Estimated by a model fitted to DFT

compound  theory  remark  work of separation (WoS) [J/m2]
Fddd scandium(III) sulfide (001) covered by I-42d copper aluminum disulfide (110)  estimated r2SCAN+rVV10  -  1.33
P4/mmm NbIr(110) on P42/nmc HfO2(100)  estimated r2SCAN+rVV10  this method failed a lab check: work of separation  2.32
Pna21 magnesium silicon nitride (100) covered by Cmcm nickel monoboride (111)  estimated r2SCAN+rVV10  this method failed a lab check: work of separation  2.42
P63/mmc niobium gallium carbide (0001) covered by Pnma palladium monosilicide (111)  estimated r2SCAN+rVV10  -  4.23
Pm-3m NbRh3(100) on Cc Cu2GeSe3(010)  estimated r2SCAN+rVV10  this method failed a lab check: work of separation  2.68
I4/mmm ZrAl3(001) on Pnma NiGe(011)  estimated r2SCAN+rVV10  -  2.5
Fm-3m platinum(110) covered by I4/mcm pentatungsten trisilicide (110)  estimated r2SCAN+rVV10  -  5.16
Cmcm chromium monoboride (010) covered by I41/amd dimolybdenum nitride (001)  estimated r2SCAN+rVV10  -  5.92